Estimates for ideal, clean interfaces

{"formula": "I4/mmm Sr4P2O(001) on Pbca PdS2(001)", "xc": "ML-r2SCAN+rVV10", "separation work [J/m2]": 0.73}
{"formula": "Ni3Sn4(001) [C2/m] covered by HoS(100) [Fm-3m]", "xc": "ML-r2SCAN+rVV10", "separation work [J/m2]": 1.49}
{"formula": "Fm-3m InTe(100) on P63/mmc Zr3Al3C5(0001)", "xc": "ML-r2SCAN+rVV10", "separation work [J/m2]": 1.62}
{"formula": "NaF(110) (rock salt structure) with a Cu(111) overlayer", "xc": "ML-r2SCAN+rVV10", "remark": "this method failed a lab check: a work of adhesion's change between two substrates", "ideal work of separation (W_sep) [J/m2]": 0.54}
{"formula": "ZnSnAs2(100) [I-42d] covered by BaZnO2(01-12) [P3121]", "xc": "ML-r2SCAN+rVV10", "separation work [J/m2]": 1.33}
{"formula": "ZnSiO3(110) [C2/c] covered by LaRh2(111) [Fd-3m]", "xc": "ML-r2SCAN+rVV10", "remark": "this method failed a lab check: work of separation", "separation work [J/m2]": 1.82}
{"formula": "TiB(101) [Pnma] covered by SrTl(111) [Pm-3m]", "xc": "ML-r2SCAN+rVV10", "separation work [J/m2]": 2.22}
{"formula": "MgF2(100) (rutile structure) with an Ir(111) overlayer", "xc": "ML-r2SCAN+rVV10", "remark": "this method failed a lab check: a work of adhesion's change between two substrates", "ideal work of separation (W_sep) [J/m2]": 0.44}